Estimated by a model fitted to DFT

Compound  Method  Remark  Ideal work of separation [J/m2]
P21/m Ir4Si5(001) on Fm-3m Be2C(111)  ML-estimated r²SCAN+rVV10  this method failed a lab check: work of separation  1.79
hexagonal Ta₂AlC(0001) on top of cubic LuIr₂(111)  ML-estimated r²SCAN+rVV10  -  5.97